Estimates, from a fitted model

For each compound: ML-estimated volume per atom [Å³/atom]; ML-estimated heat of formation [eV per atom]; ML-estimated Debye temperature [kelvins]
ZrAsCoO4F3: 12.89 -2.54 398
La6K8Be5O18: 15.48 -2.91 375
Sb₂B₃H₇Cu₆O₆: 11.69 -0.89 287
Pr₁₁Ni₄Br₉: 28.7 -1.31 180
Y₃VSiO₉: 12.43 -3.46 507
H6K5Mo8O32P: 14.12 -1.95 290
Li₄Mo₂P₂Se₁₁: 23.1 -0.69 197
CsRhF₄: 16.60 -2.29 248
PH₅C₈N₃OF₂: 11.23 -0.29 257
P₄PbIn₃ClO₁₄: 13.89 -2.22 365
HgO₇Br₃ [Pnma]: 16.81 -0.12 177
FH2KO: 12.43 -1.82 321
La2B2GeIr5: 15.47 -0.72 305
Tm₄Pb₃O₉: 15.73 -2.81 277
BaBiBSe4: 27.8 -0.87 160
Tm2SrSe4: 26.8 -2.17 230